Approximate values from a learned model for possibly hypothetical materials (not first-principles results):

crystal & space group & case & theory & remark & result \\
\hline
monoclinic Na$_{8}$Ir$_{8}$O$_{27}$ & Pm & neutral vacancy on the O sublattice, O-rich regime & ML-r²SCAN & - & formation energy 0.01 eV \\
orthorhombic Li$_{5}$Ca$_{2}$In$_{6}$Rh$_{5}$Au$_{6}$(150) slab & Cmm2 & - & ML-r2SCAN+rVV10 & - & surface energy 1.20 J m-2 \\
rhombohedral RbIO$_{3}$(11-20) on a cubic Si(100) substrate, lattice match 2 & - & - & ML-r2SCAN+rVV10 & this method failed a lab check & ideal work of separation 1.81 J m-2 \\
C2/m Gd3BiO3(100) on F-43m InP(111)B, fit 3 & - & - & ML-r2SCAN+rVV10 with HSE06 band edges & 4f levels left out & VBM of Gd$_{3}$BiO$_{3}$ relative to InP 1.55 eV \\
hexagonal Sc$_{9}$V$_{3}$Ga$_{3}$Ge$_{4}$ & P-6m2 & - & ML-r²SCAN & - & free-carrier plasma frequency 1.38 eV \\
monoclinic CaCrI$_{5}$(11-1) slab & C2/c & from the bulk band edges & ML-HSE & - & ionization energy 6.69 eV \\
Al10H11NO4S & P-1 & - & ML-r2SCAN+rVV10 & - & electron effective mass 1.43 mₑ \\
Si$_{0.8}$Y$_{0.2}$O$_{1.655}$N$_{0.164}$ glass & - & - & ML-HSE & a learned potential made the glass & estimated E$_{gap}$ (incl. tail states) 5.10 eV \\
monoclinic CuMn$_{5}$O$_{12}$ & C2/m & - & ML-r2SCAN+U and HSE06 & - & ion-clamped dielectric constant 6.73 \\
rhombohedral Ta$_{3}$Co$_{4}$Ge$_{5}$(01-12) slab & R3m & - & ML-r²SCAN & - & WF 4.58 eV \\
In$_{0.125}$Ga$_{0.875}$As$_{0.8125}$Sb$_{0.1875}$–In$_{0.5625}$Ga$_{0.4375}$As heterointerface on GaAs(110) & - & - & ML-HSE06 + SOC & this method failed a lab check & CBM of In$_{0.5625}$Ga$_{0.4375}$As relative to In$_{0.125}$Ga$_{0.875}$As$_{0.8125}$Sb$_{0.1875}$ -0.27 eV \\
orthorhombic ZrTiVO$_{6}$ & Pmn2$_{1}$ & - & ML-r2SCAN+U & without LO-TO splitting & highest Γ-point phonon frequency 812 cm^-1 \\
ZnRh2O4 & Fd-3m & O on Zn's site, in the growth that favours it most & ML-r2SCAN with HSE06 band edges & further charges may be stable & defect formation enthalpy with the Fermi energy at midgap 2.94 eV \\
monoclinic Rb$_{6}$Nb$_{3}$MoO$_{16}$(21-1) slab & P2$_{1}$/c & from the bulk band edges & ML-HSE & - & ionization energy 5.98 eV \\
Be3In & Pm-3n & (310) surface & ML-r²SCAN & - & surface energy 0.93 J m-2 \\
monoclinic Sc$_{3}$FeGa$_{3}$ & C2/m & - & ML-r²SCAN & - & free-carrier plasma frequency 1.80 eV \\
tetragonal BaLa$_{2}$NiO$_{5}$ & P4/mbm & - & ML-r²SCAN & - & effective mass (holes) 3.5 mₑ \\
tetragonal Cu$_{2}$CdSnS$_{4}$ & I-42m & In at the Cd position & ML-r2SCAN with HSE06 band edges & further charges may be stable & transition level ε(+/0) measured from the VBM 1.06 eV \\
tetragonal LiIn$_{2}$AgSe$_{4}$ & I-42d & vacancy on the In sublattice & ML-r2SCAN with HSE06 band edges & further charges may be stable & transition level ε(+/0) measured from the VBM 0.53 eV \\
rhombohedral Zn$_{2}$P$_{2}$Se$_{6}$ & R-3 & - & ML-G0W0 with spin-orbit coupling & - & estimated E$_{gap}$ 2.39 eV \\
amorphous Te7Se93 & - & - & ML-r2SCAN+rVV10 & a learned potential made the glass & formation energy E$_{f}$ 0.09 eV atom⁻¹ \\
RbSb2 & C2/m & Te on Sb's site & ML-HSE & further charges may be stable & transition level ε(+/0) measured from the VBM 0.37 eV \\
triclinic Ra$_{9}$Pr$_{2}$V$_{2}$P$_{6}$O$_{32}$ & P-1 & La at the Ra position, Δμ at the growth limit of lowest defect ΔH$_{f}$ & ML-r2SCAN with HSE06 band edges & further charges may be stable & defect formation enthalpy with the Fermi energy at midgap -0.40 eV \\
film of AgMg(110) on NbN(110) & - & - & ML-r2SCAN+rVV10 & this method failed a lab check & ideal work of separation 2.31 J m-2 \\